# Output of a DFT surrogate for materials that may not exist

GaAsSb (Sb content 43.75%)/HgCdS (Hg content 18.75%) heterojunction on InP(001)
functional: ML-HSE06 + SOC
remark: this method failed a lab check
conduction band offset of Hg0.1875Cd0.8125S with respect to GaAs0.5625Sb0.4375: -0.5 eV

Re(0001) on Ca-ended CaZrO3(010) (orthorhombic perovskite structure)
functional: ML-r2SCAN+rVV10 with HSE06 band edges
n-type SBH: 1.8 eV

interface between W(110) and calcite-type CaCO3(10−14)
functional: ML-r2SCAN+rVV10 with HSE06 band edges
n-type SBH: 3.2 eV

Sr2ScAlO5 (Ima2)
functional: ML-r2SCAN+rVV10
estimated energy band gap: 3.9 eV

amorphous Si62Mg38 oxynitride with 18% N
functional: an ML model of a learned potential
density (d): 2.6 g/cm3

LaBr2 (P-3m1)
functional: ML-r2SCAN+rVV10
plasma frequency ωp: 2.5 eV

RuZn3/O-terminated diamond(001)
functional: ML-r2SCAN with HSE06 band edges
remark: this method failed a lab check
n-type SBH: 3.5 eV

I-42d ZnGeAs2(110)/F-43m InP(100)
functional: ML-r2SCAN+rVV10 with HSE06 band edges
valence band offset of ZnGeAs2 with respect to InP: 0.5 eV

V2Cu2BaO8 (I-42d), at 300 K
functional: ML-DFT (r2SCAN)
isotopically pure lattice thermal conductivity: 1.9 W/mK

RuSr2IO6 (P4/mmm), neutral O-site vacancy, O-rich
functional: ML-DFT (r2SCAN)
E_form: 1.7 eV

interface between Zn(0001) and fluorite-type SrF2(111)
functional: ML-r2SCAN+rVV10
remark: this method failed a lab check
work of separation W_sep: 0.4 J/m²

AuAg3VAl8Mn3 (P1)
functional: ML-DFT (r2SCAN)
formation energy from the elements: -0.2 eV atom⁻¹